Estimates, from a fitted model

# ML-estimated lattice constant c [Å]; ML-estimated formation enthalpy [eV/atom]
ReAg2I6 (R-3), 16.59 -0.21
CaCuSeF (P4/nmm), 8.33 -2.2
Ti<sub>5</sub>Ga<sub>2.3</sub>Ge<sub>0.7</sub> (P6<sub>3</sub>/mcm, #193), 4.919 -0.51
Mn<sub>2</sub>Ta<sub>2</sub>Zn<sub>2</sub>S<sub>9</sub> (P3c1, #158), 10.33 -1.1
Ba3NbGa3Ge2O14 (P321), 5.16 -2.6
ONiSb<sub>2</sub> (P-3m1, #164), 8.42 -0.66
Hf<sub>3</sub>NiS<sub>6</sub> (P6<sub>3</sub>22, #182), 12.90 -1.6
Mg<sub>2</sub>P<sub>0.72</sub>Ir<sub>4.5</sub>Ge<sub>0.5</sub>B<sub>2</sub> (P4/mbm, #127), 3.448 -0.55
AsGePd<sub>5</sub> (P4/mmm, #123), 6.70 -0.45
Cu<sub>2</sub>VO(AsO<sub>4</sub>)<sub>2</sub> (I4cm, #108), 8.09 -1.5
K<sub>2</sub>Co(SO<sub>3</sub>)<sub>2</sub> (R-3m, #166), 14.43 -1.7
Nb<sub>5</sub>Cu<sub>4</sub>Sn<sub>4</sub> (I4/m, #87), 5.42 -0.17
La2GaSb3 (P-4m2), 7.66 -1.0
CuFe<sub>0.95</sub>Mn<sub>0.05</sub>O<sub>2</sub> (R-3m, #166), 18.59 -1.3
Ta<sub>2</sub>Ir<sub>3</sub>Sn<sub>2</sub> (R3m, #160), 13.39 -0.43
Co<sub>2</sub>Sm<sub>3</sub>Mn<sub>2</sub>Ni<sub>2</sub>O<sub>12</sub> (I4/mmm, #139), 10.78 -2.4
H<sub>2</sub>Pt (I4/mmm, #139), 4.169 0.07
PrZnCuP<sub>2</sub> (P-3m1, #164), 7.57 -0.9
Na<sub>2</sub>CuC<sub>4</sub>N<sub>4</sub> (R-3c, #167), 12.51 -0.01
Li<sub>1.14</sub>Mg<sub>1.83</sub>Bi<sub>3.318</sub>Nb<sub>1.422</sub>Si<sub>1.23</sub>O<sub>12</sub> (P6<sub>3</sub>/m, #176), 7.35 -2.3
Nd2NiS4 (P42/ncm), 9.93 -1.8
As3BaO12S2 (R-3c), 18.43 -1.7
Al2HgTe4 (I-4), 11.49 -0.50
PrCoSi3 (I4mm), 10.14 -0.66
Zr<sub>2</sub>Mg (I4/mmm, #139), 13.47 -0.05
Fe<sub>1.4</sub>Sb<sub>0.6</sub>O<sub>4</sub> (P4<sub>2</sub>/mnm, #136), 7.34 -1.6
Nd<sub>2</sub>Mn<sub>3</sub>Cu<sub>8.1</sub>Ag<sub>0.9</sub>P<sub>7</sub> (P-6, #174), 3.673 -0.53
Rb<sub>2</sub>NaBiMo<sub>3</sub>O<sub>12</sub> (R3c, #161), 13.82 -2.0
VFO (P4/nmm, #129), 6.79 -2.9
BOs<sub>14</sub>Y<sub>2</sub> (P4<sub>2</sub>/mnm, #136), 5.44 -0.06
PbZn (P63/mmc), 5.92 0.00
BaZnSn<sub>0.95</sub>Au<sub>0.05</sub> (P6<sub>3</sub>/mmc, #194), 11.19 -0.57